Estimates from a network trained on simulations for possibly hypothetical materials:

Sn4Se5 (P2_1/m) / ML-DFT (r2SCAN) / E_form -0.42 eV per atom
Hg0.25Mg0.75S0.5625Te0.4375/In0.1875Al0.8125As0.1875Sb0.8125 on InP(001) / ML-HSE06 + spin-orbit coupling (remark: this method failed a lab check) / CBO (In0.1875Al0.8125As0.1875Sb0.8125 − Hg0.25Mg0.75S0.5625Te0.4375) 0.53 eV
Ni19Ge12(1 3 -1) slab (C2) / ML-DFT (r2SCAN) / surface energy σ 1.53 J/m²
MgY deposited on germanium(100) / ML-r2SCAN with HSE06 band edges (remark: this method failed a lab check) / barrier height ΦBn 0.28 eV
KSbB2O6(0 1 0) slab (Cc), from the bulk band edges / ML-hybrid DFT (HSE06) / ionization potential 8.67 eV
Co2Ni7 (P-31m) / ML-r2SCAN, from the Fermi surface / mean plasma frequency 6.48 eV
Rb3Tl2Br9 (P-3m1) / ML-r2SCAN+rVV10 / hole mass 1.28 m_0
amorphous Ga0.8Zn0.13Hf0.07O1.47 / ML-r2SCAN with HSE06's shift (remark: a learned potential made the glass; this method failed a lab check) / estimated optical band gap (Tauc) 3.45 eV
Pm-3m ScF3(110) on Pm-3m BaZrO3(110) / ML-r2SCAN+rVV10 with HSE06 band edges / VBO (ScF3 − BaZrO3) -3.32 eV
Cd2Te5(2 1 1) slab (Pbam), from the bulk band edges / ML-r2SCAN+rVV10 / ionization potential 5.09 eV
amorphous Si0.65La0.3Al0.05O1.825 / ML-DFT (r2SCAN) (remark: a learned potential made the glass) / estimated Eg including tail states 4.52 eV
molybdenum deposited on Cd2SeTe(110) / ML-DFT (r2SCAN) / interface energy 1.44 J/m²
CsBiSiO4 (P2_1/m) / ML-DFT (r2SCAN) / bulk modulus B0 26.7 GPa
amorphous Ge42Sc7Se51 / an ML model of a learned potential / mass density 4.56 g/cm³
a-SiO2/cerium oxide/a-HfO2 heterostructure with an interlayer cation sheet density of 3.6×10¹⁴ cm⁻² / ML-DFT (r2SCAN) (remark: a learned potential made the glass; this method failed a lab check; the HfO2 is largely crystalline) / ΔVT -0.486 V
W with Re in solid solution (600 K) / ML-DFT (r2SCAN) / grain boundary segregation free energy -0.57 eV
Ra2LaTaO6 (P1) / ML-r2SCANh (remark: without LO-TO splitting) / highest phonon wavenumber at q = 0 (without LO–TO splitting) 789 1/cm
Cs2KDyCl6 (Fm-3m) / ML-r2SCAN+rVV10 / shear modulus G 9.6 GPa
RbLaGe(CN2)4 (I-4) / ML-DFT (r2SCAN) / hole mass 4.2 m_0
MgCuTe (I-4c2) / ML-r2SCAN+rVV10 / E_form -0.36 eV per atom
K3CaAl3As2P2(12-32) slab (R-3) / ML-RPBE / E_ads(N) from RPBE 0.29 eV
Ba2TaNb3Fe8O24 (P3) / ML-r2SCAN+U and HSE06 / electronic contribution to the dielectric constant 4.75
Zn4Ti3Pt (R-3m) / ML-DFT (r2SCAN) / shear modulus G 50 GPa
ML tin monoxide supported on 1T-TaSe2 / ML-r2SCAN+rVV10 with HSE06 band edges (remark: this method failed a lab check) / barrier height ΦBn 2.66 eV